Estimates, from a fitted model

For each compound: ML-estimated formation enthalpy [eV/atom]; ML-estimated melting temperature T_m [K]; ML-estimated thermal conductivity [W/(m K)]
KMn2AgO8, -1.13, 650, 1.51
Gd₄RbB₃O₁₁, -3.34, 1900, 2.67
AsCl₇ (Pnma, No. 62), -0.55, 260, 1.34
Zr3Sb, -0.63, 2000, 7.3
Br₃N, 0.20, 250, 1.33
Zn₇As₆H₄O₂₄, -1.59, 1100, 2.74
Ir0.6Sr0.4O2, -1.49, 1400, 4.59
CoNd₂P₃, -1.29, 1800, 8.0
Pb2ScRhO6, -1.78, 1600, 2.39
CdSm₂S₄, -1.87, 1700, 2.34
Rb6Zn2Pd3Cl16, -1.57, 710, 0.80
SiFePd₂, -0.46, 1400, 19.8
RhNb₇Rb₄O₂₁, -2.65, 1600, 1.56
Pd₂Gd, -0.86, 1700, 16.8
La₂BiAs₀.₄Sb₀.₆, -1.32, 1900, 1.60
Nd₂Ge₂O₇, -2.90, 1700, 2.21